{"formula": "Fe4Sb2As7", "sg": "P212121", "case": "neutral As vacancy, As-rich", "xc": "ML-r2SCAN+rVV10", "formation energy [eV]": 1.56}